Estimated by a model fitted to DFT

Formula  Functional  Remark  Work of separation [J/m²]
TiB₂ (101̄1) [P6/mmm] covered by WB₂ (0001) [P6₃/mmc]  ML-estimated r2SCAN+rVV10  -  5.17
Im-3 IrSb3(110) on F-43m BN(110)  ML-estimated r2SCAN+rVV10  -  0.95
Fd-3m LaRh2(110) on Pnma LaGaO3(001)  ML-estimated r2SCAN+rVV10  this method failed a lab check: work of separation  1.79
ZnTe (110) [F4̄3m] covered by RbErS₂ (101̄4) [R3̄m]  ML-estimated r2SCAN+rVV10  -  0.41
TiAl(101) on Sr-ended SrSnO3(010) (orthorhombic perovskite structure)  ML-estimated r2SCAN+rVV10  this method failed a lab check: a work of adhesion's change between two substrates  1.27
AlN (101̄0) [P6₃mc] covered by CoSi (110) [P2₁3]  ML-estimated r2SCAN+rVV10  this method failed a lab check: work of separation  1.82
ScS (100) [Fm3̄m] covered by LaPd₃ (100) [Pm3̄m]  ML-estimated r2SCAN+rVV10  -  2.15
I4/mmm TiAl3(001) on Pm-3m TmMg(110)  ML-estimated r2SCAN+rVV10  -  2.74
Nb₅Se₄ (110) [I4/m] covered by TiAl (101) [P4/mmm]  ML-estimated r2SCAN+rVV10  -  1.94
P4/nmm ZrS(001) on C2/m NbTe2(10-1)  ML-estimated r2SCAN+rVV10  -  0.59
Fm-3m Rh(110) on Fd-3m MgAl2O4(110)  ML-estimated r2SCAN+rVV10  this method failed a lab check: work of separation  1.43
Fd-3m Ti2C(111) on P63mc CdBr2(0001)  ML-estimated r2SCAN+rVV10  this method failed a lab check: work of separation  2.02
La (111)/4H-structured SiC (101̄0) interface  ML-estimated r2SCAN+rVV10  this method failed its lab check  3.33
Co (101̄1) [P6₃/mmc] covered by CoSi (100) [P2₁3]  ML-estimated r2SCAN+rVV10  -  4.11
Ti₃Se₄ (101̄0) [P6₃/m] covered by Nd (0001) [P6₃/mmc]  ML-estimated r2SCAN+rVV10  -  2.01
BaPdS₂ (010) [Cmcm] covered by AgYTe₂ (101) [P4̄2₁m]  ML-estimated r2SCAN+rVV10  -  0.39
Ta₂B (001) [I4/mcm] covered by ZrSiS (001) [P4/nmm]  ML-estimated r2SCAN+rVV10  -  3.01
CaF₂ (110) [Fm3̄m] covered by Ag₃Sn (100) [Pmmn]  ML-estimated r2SCAN+rVV10  this method failed a lab check: work of separation  0.46
Co₂Si (001) [Pnma] covered by VIr₃ (111) [Pm3̄m]  ML-estimated r2SCAN+rVV10  -  4.8
P-4m2 AlInAs2(112) [zincblende (110)] on R-3m KSmS2(10-14)  ML-estimated r2SCAN+rVV10  -  0.59
Sr₂TiO₄ (001) [I4/mmm] covered by AlInP₂ (001) [P4̄m2] [zincblende (100)]  ML-estimated r2SCAN+rVV10  -  1.13
HfO₂ (101̄) [P2₁/c] covered by HgCdO₂ (111̄) [C2/m]  ML-estimated r2SCAN+rVV10  -  1.4
Mo₃Ge (100) [Pm3̄n] covered by ZrIr₃ (100) [Pm3̄m]  ML-estimated r2SCAN+rVV10  -  5.31
Cr (100) [Im3̄m] covered by HoHg (100) [Pm3̄m]  ML-estimated r2SCAN+rVV10  -  2.56
ZnAs (100) [Pbca] covered by Ni (100) [Fm3̄m]  ML-estimated r2SCAN+rVV10  this method failed a lab check: work of separation  2.71
Pm-3m MgAu(100) on P42/mmc PtS(101)  ML-estimated r2SCAN+rVV10  this method failed a lab check: work of separation  2.48
InGaAs₂ (001) [P4̄m2] [zincblende (100)] covered by SrHg (100) [Pm3̄m]  ML-estimated r2SCAN+rVV10  this method failed a lab check: work of separation  1.81
DyH₂ (110) [Fm3̄m] covered by CaAg (111) [Cmcm]  ML-estimated r2SCAN+rVV10  -  1.2
YNi₂ (111) [Fd3̄m] covered by SrSn (010) [Cmcm]  ML-estimated r2SCAN+rVV10  -  1.57
IrF₃ (101̄1) [R3̄c] covered by MoP₂ (010) [Cmc2₁]  ML-estimated r2SCAN+rVV10  this method failed a lab check: work of separation  1.73
Pm-3m LaPd3(100) on Fm-3m Au(110)  ML-estimated r2SCAN+rVV10  -  3.13
Pm-3m ZrRu(100) on P63/mmc Ti2InN(0001)  ML-estimated r2SCAN+rVV10  -  5.31